Estimates, from a fitted model

ML-estimated lattice constant c [Å]:
Be₂Ga₂GeO₇ (P4̄2₁m): 5.64
Li₂Mn₂O₃ (P4₃2₁2): 8.10
HfAl1.16Cu0.84 (P63/mmc): 6.94
ZnH₄Pb₂(ClO₂)₂ (P4mm): 6.00
ErPd₂Ga₂ (I4/mmm): 9.90
Sc₆Sb₂Pd (P6̄2m): 3.546
TlTe2Br5 (I4/mcm): 13.02
Cs₄CaNi₃F₁₂ (R3̄m): 17.92
tetrapotassium pyrophosphate (K₄P₂O₇) (P3̄m1): 9.52
Mo(RuSi)₆ (P6/mmm): 6.90
Rb₂Ga₂Bi₂O₇ (P3̄m1): 8.19
SrNd₂ZnSe₅ (I4/mcm): 12.59
Zr5Ge2.76Ru0.24 (P63/mcm): 5.53
Cl3CrO6Y3 (P63/m): 6.45
Li₀.₂Ca₀.₈Ni₂P₂ (I4/mmm): 9.40
RbGaMo₂O₈ (P3̄m1): 7.57